Provenance: each value below was estimated by a machine-learned model emulating the named method, and none was calculated or measured. Some random noise has been added.

This section concerns CuZn(110) on dinickel silicide (210) with B impurities at 7.3e14 cm⁻² where the two meet (remark: not checked against measurements), whose relaxed separation energy per unit area in surrogate r2SCAN is about 2.25 J/m².
We report the surrogate r2SCAN interfacial work of separation for the chromium(110)/yttrium oxyfluoride (0001) interface after the addition of 0.69 ML of Al (remark: not checked against measurements) as 0.7 J/m².
The surrogate r2SCAN data give the impurity-modified work of separation for the titanium nitride (001)/molybdenum monoboride (112) stack with 1.4e15 S atoms per square centimetre between the layers (remark: not checked against measurements) as 0.70 J/m².
We report the surrogate r2SCAN relaxed work of adhesion for sodium(110)/TaN-terminated ε-TaN-type tantalum nitride (0001) with C at an areal density of 3.2 nm^-2 between film and substrate (remark: not checked against measurements) as 1.7 J/m².
Next is the tin(100)/lanthanum gallate (120) junction incorporating C at 4.1 atoms per nm² (remark: this method failed a lab check: a work of adhesion's change between two substrates), where surrogate r2SCAN+rVV10 puts the relaxed work of separation (impurity left on the energetically preferred surface) at 0.7 J/m².
The predicted interfacial work of separation for the tungsten(110)/Co-terminated cobalt monosilicide (111) interface after the addition of F at an areal density of 12.1 nm^-2 (remark: this method has passed no lab check, and failed one on pairs that react), using surrogate r2SCAN+rVV10, is 0.49 J/m².
Question: For the copper(111)/tellurium dioxide (101) interface after the addition of B impurities at 5.8e14 cm⁻² (remark: this method failed a lab check: a work of adhesion's change between two substrates), what is the interfacial work of separation (both surfaces relaxed, impurity retained by the one that binds it more strongly) in surrogate r2SCAN+rVV10? Answer: 0.38 J/m².
